Estimates, from a fitted model

For each compound: ML-estimated shear modulus [GPa]; ML-estimated formation enthalpy [eV per atom]; ML-estimated thermal conductivity [W/(cm K)]; ML-estimated linear thermal expansion coefficient [10⁻⁶/K]
molybdenum oxide Mo₅O₈ is 85 -1.9 0.208 7.7
F₃HNi is 35.2 -2.0 0.0391 17.1
calcium zinc antimonide Ca₂ZnSb₂ is 24.6 -0.9 0.0144 15.5
Al₃Pt intermetallic is 64 -0.68 0.215 12.7
chromium copper oxide Cr₂.₈₀₁₂Cu₀.₁₇₈₈O₄ is 91 -2.3 0.089 7.3
samarium calcium aluminum oxide Sm₂CaAl₂O₇ (I4/mmm) is 110 -3.6 0.0347 9.3
Cl2.95Br0.05P is 4.03 -0.8 0.0111 35.8
B₆Ge₆Ni₆Ti₈Zn₃ is 94 -0.64 0.114 10.8
Ti₂Ge₀.₇Si₀.₃C is 120 -0.9 0.304 9.1
iron indium oxide FeIn₂O₄ (Fd3̄m) is 53 -1.8 0.075 6.2
barium vanadium ruthenium oxide Ba₃V₂RuO₉ is 48.9 -2.7 0.0160 10.6
chromium selenide Cr₃Se₈ is 26.8 -0.51 0.0224 14.1
cesium telluride Cs₅Te₃ is 6.2 -1.2 0.0066 34.6
cesium rubidium cadmium fluoride Cs₀.₄Rb₀.₆CdF₃ is 26.5 -2.7 0.0223 15.2
Mn₈Au intermetallic (I4/mmm) is 67 -0.06 0.112 15.3
Sr₂Dy₀.₈Tm₀.₂NbO₆ is 74 -3.4 0.0202 8.5
CrLa₃MoO₆S₃ is 49.6 -2.7 0.0227 9.4
Ti0.25Pt0.75C0.98 is 65 0.04 0.171 7.5
CsAuF4 is 7.5 -1.9 0.0091 29.4
CrFe₂Ni₃ intermetallic is 83 -0.05 0.418 12.9
Pd₄Sb₇.₂₄Sr₄.₇₆ is 25.5 -0.9 0.113 15.9
niobium silicide Nb₃.₀₄Si₀.₉₆ (Pm3̄n) is 86 -0.37 0.145 6.9
potassium thallium chloride K₃TlCl₆ is 6.7 -1.7 0.0084 36.7
Mn3.75Nb0.25N is 92 -0.29 0.084 13.5